## Li3Mn2(CO3)3F (space group #2)
ML-DFT-HSE06 results
estimated band gap: 4.87 eV

## Cd3BeS4 (space group I-42m), Ga on Be's site
an ML model of the study of a defect (r2SCAN, against HSE06's band edges) results
remark: further charges may be stable
defect's formation energy in mid-gap, under the growth that favours it: -0.67 eV

## Ag2Zn3F8 (space group #12), Ni-on-Zn substitution, at the allowed chemical potentials that minimize its formation energy
ML-r2SCAN with HSE06 band edges results
remark: further charges may be stable
formation energy with Fermi level in mid gap: -0.11 eV

## hexagonal perovskite Ba3MgSb2O9, N-on-O substitution
ML-DD-RSH-CAM results
remark: further charges may be stable
transition level above valence band (0/-1): 3.32 eV

## Ni3Hf/a-ZrO2 stack
ML-DFT-r2SCAN results
remark: a learned potential made the glass
unrelaxed work of separation: 2.85 J/m²

## film of a-Dy0.9La0.1O1.5 on 4H-SiC
ML-r2SCAN with hybrid band edges results
remark: a learned potential made the glass; this method failed a lab check; 4f levels left out
electron barrier: -0.24 eV

## Ca2Ge (space group #62), Bi-on-Ge substitution
ML-DFT-HSE06 results
remark: further charges may be stable
transition level above valence band (+1/0): 0.67 eV

## Y2MoO6(110) covered by TaB2(10-12)
ML-r2SCAN+rVV10 with HSE06 band edges results
remark: this method failed a lab check
electron barrier: 0.39 eV

## InxAl1−xAs (x = 0.625)/AlxGa1−xAs (x = 0.1875) heterojunction, coherently strained to (001)-oriented InP
ML-HSE06 + spin-orbit coupling results
remark: this method failed a lab check
hole barrier from the first layer into the second: -0.24 eV

## amorphous Te0.35Sb0.32Ge0.23Se0.1
ML-r2SCAN with HSE06's shift results
remark: a learned potential made the glass; this method failed a lab check
estimated Tauc gap: 0.46 eV

## InGaAs2(001) covered by VSn2
ML-DFT-r2SCAN results
interface energy: 0.68 J/m²

## YCu2Ga4 (space group #123)
ML-DFT-PBEsol results
resistivity at 300 K: 12.2 μΩ cm

## KFeMoO5 (space group Pnna)
ML-DFT-r2SCAN results
static dielectric constant: 9.1

## Ag2SiTe3 (space group #9), antisite Si on the Ag sublattice
ML-r2SCAN+rVV10 with HSE06 band edges results
remark: further charges may be stable
transition level above valence band (+1/0): 0.75 eV

## Zr3Au2Ge4 (space group #12)
ML-DFT-r2SCAN results
estimated band gap: 0.00 eV

## Zr3GeO8(001) on an Ag2BaSnS4(010) substrate
ML-r2SCAN+rVV10 with HSE06 band edges results
valence offset (film less substrate): -3.36 eV

## PbICl (space group P-1), (10-1) surface
ML-r2SCAN+rVV10 results
ionization potential: 6.67 eV

## AlN(000-1) covered by ZrOs2
ML-r2SCAN with HSE06 band edges results
remark: this method failed a lab check
electron barrier: 1.49 eV

## Al alloyed with Hg (T = 650 K)
ML-DFT-r2SCAN results
free energy of segregation to grain boundaries: -0.43 eV

## Sr3TeN4 (space group #31)
ML-DFT-HSE06 results
estimated band gap: 2.25 eV

## YPt/a-ZrO2 stack
ML-DFT-r2SCAN results
remark: a learned potential made the glass; this method failed a lab check
effective work function: 3.62 eV

## CsNdSe2 (space group R-3m)
ML-DFT-HSE06 results
electronic permittivity: 4.97

## body-centered cubic W, Co as a dilute alloying solute
ML-DFT-r2SCAN results
heat of solution from its element: 1.19 eV

## InTa2Se4 (space group Imm2)
ML-DFT-HSE06 results
estimated band gap: 0.00 eV